Machine-learning estimates, not calculations

- film of Ag₂GeS₃ (110) on NaBr (100): surrogate r2SCAN+rVV10 interface separation energy 0.21 J m-2
- F-43m GaAs(110) on Pnma CaZrO3(010): surrogate r2SCAN+rVV10 interface separation energy 0.93 J m-2
- film of trigonal GeO₂ (101̄0) on NaCl (110): surrogate r2SCAN+rVV10 interface separation energy 1.1 J m-2
- La (111)/ZrSiO₄ (101): surrogate r2SCAN+rVV10 (remark: this method failed a lab check: a work of adhesion's change between two substrates) work of interfacial separation per unit area 1.85 J m-2
- P6222 NbGe2(0001) on Fm-3m Au(111): surrogate r2SCAN+rVV10 interface separation energy 2.46 J m-2
- film of Cu (100) on Nb₆C₅ (111̄): surrogate r2SCAN+rVV10 interface separation energy 3.16 J m-2
- film of Al (110) on La₂O₂Te (102): surrogate r2SCAN+rVV10 (remark: this method failed a lab check: work of separation) interface separation energy 0.72 J m-2
- film of Ni₃C (112̄3) on HfSiS (001): surrogate r2SCAN+rVV10 interface separation energy 1.72 J m-2
- film of Ca₂PI (0001) on PbS (111): surrogate r2SCAN+rVV10 interface separation energy 0.32 J m-2
- Fm-3m CdO(100) on R-3 Y6WO12(01-12): surrogate r2SCAN+rVV10 interface separation energy 1.09 J m-2
- film of CaCrO₄ (100) on PbF₂ (111): surrogate r2SCAN+rVV10 interface separation energy 0.68 J m-2
- film of PdSi (011) on MnAl (001): surrogate r2SCAN+rVV10 interface separation energy 3.05 J m-2
- film of MgCu₂ (111) on Na₃P (101̄0): surrogate r2SCAN+rVV10 (remark: this method failed a lab check: work of separation) interface separation energy 1.43 J m-2
- P63/m Ti3Se4(10-10) on Fm-3m Ag(111): surrogate r2SCAN+rVV10 interface separation energy 1.15 J m-2
- film of V₂C (010) on InS (010): surrogate r2SCAN+rVV10 (remark: this method failed a lab check: work of separation) interface separation energy 2.89 J m-2
- Pm-3m YAg(111) on Fm-3m Mg2Si(110): surrogate r2SCAN+rVV10 (remark: this method failed a lab check: work of separation) interface separation energy 1.92 J m-2
- film of NdB₃O₆ (101̄) on SrTiO₃ (110): surrogate r2SCAN+rVV10 interface separation energy 1.02 J m-2
- V (110)/MoC (101̄0): surrogate r2SCAN+rVV10 (remark: this method has passed no lab check, and failed one on pairs that react) work of interfacial separation per unit area 6.78 J m-2
- film of K (100) on TmMg (100): surrogate r2SCAN+rVV10 interface separation energy 0.73 J m-2
- film of Ti₅Si₄ (001) on SrCaSi (100): surrogate r2SCAN+rVV10 (remark: this method failed a lab check: work of separation) interface separation energy 1.81 J m-2
- film of PtIn₂ (110) on CsICl₂ (011̄2): surrogate r2SCAN+rVV10 (remark: this method failed a lab check: work of separation) interface separation energy 0.62 J m-2
- film of V₂C (110) on OsP₂ (010): surrogate r2SCAN+rVV10 (remark: this method failed a lab check: work of separation) interface separation energy 4.45 J m-2
- film of TaC (100) on AlAs (110): surrogate r2SCAN+rVV10 (remark: this method failed a lab check: work of separation) interface separation energy 0.9 J m-2
- Ba (110)/HfC (110): surrogate r2SCAN+rVV10 (remark: this method has passed no lab check, and failed one on pairs that react) work of interfacial separation per unit area 2.29 J m-2